Source of all values: a machine-learned model estimating the named method's output, not calculations or measurements. Some random noise has been added.

Next is an interstitial Pd atom directly beside a single As atom replacing O in monoclinic HfO2, where ML-estimated HSE06 puts the binding energy (energy released when two neutral defects form a neutral pair) at about 4.13 eV.
When a single Al interstitial sitting between the Ir2Si film and the Si(110) surface (remark: an idealized interface) is treated with ML-estimated r2SCAN, the dopant segregation energy is about -3.1 eV.
If ML-estimated r2SCAN is used for P on the Ge sublattice at the boundary between Ge(111) and a film of V3Rh (remark: an idealized interface), the resulting segregation energy (dopant energy at the best interface site minus that inside the semiconductor) is -2.1 eV.
In the case of the H interstitial next to vanadium on a host lattice site in germanium, the neutral-pair binding energy from ML-estimated HSE06 is about 1.6 eV.
The table lists the ML-estimated HSE06 incremental binding energy (separate cluster and interstitial minus the combined complex, all neutral) for the complex formed when a single Ta interstitial joins the MgV cluster in germanium as about 3.08 eV.
ML-estimated HSE06 total binding energy (energy released on assembling the neutral cluster from isolated neutral defects) for the Zn3NV complex in silicon: 7.0 eV.
ML-estimated HSE06 predicts the trapping energy (energy released when the neutral cluster binds one more neutral interstitial) for a single vanadium interstitial trapped by a complex of one vacancy and three C on adjoining lattice sites in silicon to be about 3.8 eV.
In the case of an overlayer of Ir(111) on GeO2(0001) (quartz structure) with B at a coverage of 0.23 ML at the buried interface (remark: this method failed a lab check: a work of adhesion's change between two substrates), the work of separation after relaxation from ML-estimated r2SCAN+rVV10 is 0.6 J/m2.
For an overlayer of NiAl(110) on LaAlO3(10-10) (rhombohedral perovskite structure) with Al at 0.83 monolayer coverage at the buried interface (remark: this method failed a lab check: a work of adhesion's change between two substrates), ML-estimated r2SCAN+rVV10 gives the work of separation as 1.1 J/m2.
For reference, the ML-estimated r2SCAN interfacial segregation energy for the Ru_i defect at the interface of Si(111) with an overlayer of Pd (remark: an idealized interface) is -2.2 eV.
The short answer is that the ML-estimated HSE06 binding energy for an interstitial S atom and the Zr-on-Ga substitution on neighbouring sites in zinc-blende GaSb (remark: all defects neutral) is 1.8 eV.
Evaluating the dopant segregation energy (positive if the dopant prefers the semiconductor interior to every interface site) for a substitutional Sn atom at the interface that Si(111) forms with Zr (remark: an idealized interface) with ML-estimated r2SCAN gives about -0.6 eV.
